crystal, symmetry, system, method, remark, result
In0.75Al0.25P/AlAs0.3125Sb0.6875 heterostructure on a (001) GaSb substrate, -, -, ML-HSE06 + SOC, this method failed a lab check, band offset VBM(first layer) − VBM(second layer) -0.38 eV
Al2Ge2Te5, P-3m1, "V(Al)^{×} defect, aluminum chemical potential at its upper limit", ML-r²SCAN+rVV10, -, E_f 1.14 eV
La2Sc3Al2, Pmmn, -, ML-DFT-r2SCAN, -, predicted E_gap 0.00 eV
glassy (Ga0.97Al0.03)2O3, -, -, ML-DFT-r2SCAN, a learned potential made the glass, static relative permittivity 11.1